Rough figures, taken from calculations and perturbed at random

At the approximate HSE06 level, a complex of N at an O site and a H_i interstitial in rock-salt MgO (remark: N_O–H_i(+4) may not be converged) shows a binding energy (positive if they attract) (N_O(+3) + H_i(+1) → N_O–H_i(+4)) of -0.78 eV.
At the approximate HSE06 level, Zr occupying one Al site immediately neighbouring a vacant N site in wurtzite AlN shows a binding energy of the complex formed via Zr_Al(+1) + v_N(+2) → Zr_Al–v_N(+3) of -0.68 eV.
At the approximate HSE06 level, Ge on Zr's site next to interstitial O in monoclinic ZrO2 shows a complex binding energy with E_F at mid-gap of 0.29 eV.
According to approximate HSE06, the Al_Ga-Be_Ga complex in wurtzite GaN (space group P63mc) has a neutral-state association energy of -0.06 eV.
According to approximate HSE06, Be at a site normally held by Si immediately neighbouring substitutional Sc on the Si site in 4H-SiC (remark: Be_Si–Sc_Si can rearrange into a lower defect) has a complex binding energy for total charge 0 of 1.31 eV.
According to approximate HSE06, La occupying one Hf site and a single Ba atom replacing Hf side by side in monoclinic HfO2 has a binding energy of the complex formed via Ba_Hf(-2) + La_Hf(-1) → Ba_Hf–La_Hf(-3) of -0.39 eV.
At the approximate HSE06 level, a complex of a Zr_In substitution and a vacancy on the O site in bixbyite In2O3 shows an energy released by the reaction Zr_In(+1) + v_O(+2) → Zr_In–v_O(+3) of -0.65 eV.
According to approximate HSE06, the nearest-neighbour configuration of a single W vacancy and substitutional Ta on the W site in bulk 2H-WSe2 has a pair binding energy at total charge -1 of -0.07 eV.
At the approximate HSE06 level, an empty Ga lattice site in the first coordination shell of substitutional Ti on the Ga site in β-Ga2O3 (space group C2/m) (remark: v_Ga can rearrange into a lower defect) shows a binding energy for all-neutral constituents of 2.81 eV.
According to approximate HSE06, C at a N site paired with the B vacancy in hexagonal BN (remark: C_N–v_B(-3) may not be converged; C_N–v_B can rearrange into a lower defect; v_B(-3) may not be converged; v_B can rearrange into a lower defect) has a binding energy evaluated at the conduction band's bottom of -1.31 eV.
According to approximate HSE06, a complex of P replacing a Si atom and P in place of one Si atom in beta-Si3N4 (space group P63/m) has a neutral binding energy of 2.64 eV.
According to approximate HSE06, yttrium in place of one hafnium atom beside a fluorine atom occupying an oxygen site in zircon-type HfSiO4 has a binding energy, neutral complex from neutral partners of 6.5 eV.